Output of a DFT surrogate (not calculations).

When ZnMo2O7 [R-3] is calculated with ML-r²SCAN, the mean electron effective mass is 6.1 m_e.
When Pm-3m ScAl3(110) on P63/mmc NbSe2(0001) is calculated with ML-r²SCAN+rVV10 (remark: this method failed a lab check), the work of separation is 1.67 J/m².
When a substitutional Mg impurity at the Li site in lithium carbodiimide (Li2CN2) [I4/mmm, No. 139] is calculated with ML-HSE06 (remark: further charges may be stable), the transition level above valence band (+1/0) is 4.17 eV.
We ran ML-r²SCAN+rVV10 on LiGaGeV4As2 [Pmmm] and found that its bulk modulus is 104 GPa.
We ran an ML model of the study of adsorption in HSE06+D4 (starting from r²SCAN's structures) on BaLaAgTe3(130) [Cmcm, No. 63] and found that its adsorption energy of H by HSE06+D4 is 1.26 eV.
We ran ML-r²SCAN on BeSiAg2Sb2O7 [Pca21, No. 29] (at 300 K) and found that its isotopically pure lattice thermal conductivity is 1.10 W/(m K).
We ran ML-HSE06 + spin-orbit coupling on the In0.125Ga0.875As0.5Sb0.5/Al0.25In0.75As interface, strained to GaAs (001) (remark: this method failed a lab check) and found that its hole barrier from the first layer into the second is 0.57 eV.
We ran ML-r²SCAN on a dilute Ga solute in Ag [Fm-3m] and found that its heat of solution from its element is -0.03 eV.
We ran ML-r²SCAN+rVV10 on the zinc oxide (11−20) (wurtzite structure)–barium (110) interface (remark: this method failed a lab check) and found that its work of separation is 1.62 J/m².
When C13H20PtP3O2 [P-1] is calculated with ML-HSE06, the estimated band gap is 3.20 eV.
When amorphous nickel-hafnium (74 at.% Ni and 26 at.% Hf) is calculated with ML-r²SCAN (remark: a learned potential made the glass), the formation energy is -0.32 eV/atom.
We ran ML-r²SCAN on the (101) surface of Mo6Ge5 [Immm] and found that its work function is 4.52 eV.
When Hf7Al2Ir7N17 [P1, No. 1] is calculated with ML-r²SCAN, the formation energy is -0.98 eV/atom.
We ran ML-r²SCAN on non-crystalline Al32.5Zr3.9Ga2.7O60.8 (remark: a learned potential made the glass) and found that its static dielectric constant is 10.1.
When the strontium fluoride (110) (fluorite structure)–cadmium (0001) interface is calculated with ML-r²SCAN+rVV10 with HSE06 band edges, the electron barrier is 3.66 eV.
When titanium phosphide on germanium (100) is calculated with ML-r²SCAN with HSE06 band edges (remark: this method failed a lab check), the electron barrier is 0.51 eV.
We ran ML-r²SCAN+rVV10 on SbAsS3(100) [C2, No. 5] and found that its surface energy is 0.21 J/m2.
When Na2Fe6Co3PbS11(12-2) [P1, No. 1] is calculated with ML-r²SCAN+rVV10, the ionization energy is 4.95 eV.
We ran ML-r²SCAN+rVV10 on Ca and Te on each other's sites in Sr2CaYSn15Te16 [P-3m1, No. 164] (charge: 0) and found that its energy to exchange two nearby atoms is 2.06 eV.
We ran ML-r²SCAN+rVV10 on Ag2AlGaSe4 [Cm] (remark: without LO-TO splitting) and found that its highest zone-center phonon frequency is 394 cm-1.
We ran ML-RPBE on the (010) surface of GdAuGa2 [Cmcm] and found that its adsorption energy of CO by RPBE is -0.60 eV.
We ran ML-r²SCAN+rVV10 on Sr2CaSbBr3 [Fdd2, No. 43] and found that its hole mass is 0.88 m_e.
We ran ML-r²SCAN on YNi3AlB [P6/mmm, No. 191] and found that its mean linear thermal expansion at 300 K is 10.4 ppm/K.
When ThHf6ZrO16 [P-42m] is calculated with ML-r²SCAN (remark: without LO-TO splitting), the highest zone-center phonon frequency is 730 cm-1.